Estimated by a model fitted to DFT

polar orthorhombic HfO2, nearest-neighbour pair of the O monovacancy and the P-on-O substitution by ML-predicted HSE06 → energy lowering upon pairing, P_O(-1) + v_O(0) → P_O–v_O(-1) 0.43 eV